Crystal	Space group	Functional	Remark	Result
Np₄Y₁₁S₂₂	C2/m	ML-r²SCAN+rVV10	-	incompressibility 70 GPa
Y6Ti2In4Si9GeBi8	P4/mmm	ML-DFT (r2SCAN)	-	modulus of rigidity (G) 26.4 GPa
Co(0001) on Nb2C(01−11) (anti-CdI2 structure)	-	ML-r²SCAN+rVV10	this method failed a lab check	work of separation W_sep 3.97 J m⁻²
a-Ga₀.₆₅Si₀.₃₅Ox	-	ML-DFT (r2SCAN)	a learned potential made the glass	estimated band gap Eg including band-tail states 3.57 eV